compound, symmetry, case, theory, remark, formation energy with Fermi level at valence band top (charge +1) [eV]
Ca2BiO2(AsO4), "Cmc21, orthorhombic", "Se at the Bi position (SeBi), under the most favorable growth conditions for the defect", ML-r2SCAN with HSE06 band edges, further charges may be stable, -0.72
NdRhSe3 (neodymium rhodium selenide), "P-62c, hexagonal", "O at the Se position (OSe), under the most favorable growth conditions for the defect", ML-r2SCAN with HSE06 band edges, further charges may be stable, 1.71
SrAl4S7 (strontium aluminum sulfide), "Pmn21, orthorhombic", "H at the S position (HS), under the most favorable growth conditions for the defect", ML-r2SCAN with HSE06 band edges, further charges may be stable, -0.29
GeSe, "Pnma, orthorhombic", "F at the Se position (FSe), under the most favorable growth conditions for the defect", ML-r2SCAN+rVV10 with HSE06 band edges, further charges may be stable, 0.63
La2ScAlO6 (lanthanum scandium aluminum oxide), "P21/c, monoclinic", "Sn at the Al position (SnAl), under the most favorable growth conditions for the defect", ML-r2SCAN with HSE06 band edges, further charges may be stable, -2.81
BiIn2GaS6 (bismuth indium gallium sulfide), "P21/m, monoclinic", "interstitial H atom (H_i), under the most favorable growth conditions for the defect", ML-r2SCAN+rVV10 with HSE06 band edges, further charges may be stable, -0.38
SrZn2(VO4)2, P21/c, "K on Sr's site, in the growth that favours it most", ML-r2SCAN with HSE06 band edges, further charges may be stable, 1.53
MgGa2GeN4, "I-42m, tetragonal", "Al at the Mg position (AlMg), under the most favorable growth conditions for the defect", ML-r2SCAN with HSE06 band edges, further charges may be stable, -1.88